{"formula": "AsBiCsFO₄", "sg": "P3", "xc": "ML-HSEsol", "E_form [eV atom⁻¹]": -1.70}